ML-r2SCAN meta-GGA predicts that NiPd/a-Al2O3 (remark: a learned potential made the glass; this method failed a lab check) has an effective gate work function φ_m,eff of 4.80 eV. ML-r2SCAN meta-GGA predicts that crystalline MoTaN2 on amorphous Al2O3 with 4.5 O/nm² between them (remark: a learned potential made the glass; this method failed a lab check) has an effective gate work function φ_m,eff of 4.90 eV. ML-r2SCAN meta-GGA gives InTi on amorphous HfO2 with 2 O/nm² between them (remark: a learned potential made the glass; this method failed a lab check) an effective gate work function φ_m,eff of 3.83 eV. ML-r2SCAN meta-GGA gives Ti3Lu/a-ZrO2 (remark: a learned potential made the glass; this method failed a lab check) an effective gate work function φ_m,eff of 3.62 eV. ML-r2SCAN meta-GGA gives crystalline V3Os on amorphous HfO2 (remark: a learned potential made the glass; this method failed a lab check) an effective gate work function φ_m,eff of 3.97 eV. ML-r2SCAN meta-GGA gives Ru3W/a-ZrO2, interfacial oxygen 2 nm⁻² (remark: a learned potential made the glass; this method failed a lab check) an effective gate work function φ_m,eff of 4.44 eV. ML-r2SCAN meta-GGA gives MoNb/a-HfO2 (remark: a learned potential made the glass; this method failed a lab check) an effective gate work function φ_m,eff of 3.78 eV. ML-r2SCAN meta-GGA predicts that Hf3Ni/a-ZrO2 (remark: a learned potential made the glass; this method failed a lab check) has an effective gate work function φ_m,eff of 3.68 eV. ML-r2SCAN meta-GGA predicts that AuNb/a-ZrO2 (remark: a learned potential made the glass; this method failed a lab check) has an effective gate work function φ_m,eff of 4.22 eV. ML-r2SCAN meta-GGA gives crystalline W3VN4/a-ZrO2 (remark: a learned potential made the glass; this method failed a lab check) an effective gate work function φ_m,eff of 3.86 eV. ML-r2SCAN meta-GGA gives largely disordered HfV on amorphous Al2O3 with 4.5 O/nm² between them (remark: a learned potential made the glass; this method failed a lab check) an effective gate work function φ_m,eff of 3.46 eV. ML-r2SCAN meta-GGA predicts that Ir3Rh/a-ZrO2 (remark: a learned potential made the glass; this method failed a lab check) has an effective gate work function φ_m,eff of 4.81 eV. ML-r2SCAN meta-GGA gives largely disordered LaIr/a-Al2O3 (remark: a learned potential made the glass; this method failed a lab check) an effective gate work function φ_m,eff of 3.28 eV. ML-r2SCAN meta-GGA gives CrIr on amorphous HfO2 (remark: a learned potential made the glass; this method failed a lab check) an effective gate work function φ_m,eff of 4.35 eV. ML-r2SCAN meta-GGA predicts that largely disordered MgGa/a-Al2O3 (remark: a learned potential made the glass; this method failed a lab check) has an effective gate work function φ_m,eff of 3.47 eV. ML-r2SCAN meta-GGA gives NbCa/a-ZrO2 (remark: a learned potential made the glass; this method failed a lab check) an effective gate work function φ_m,eff of 3.54 eV.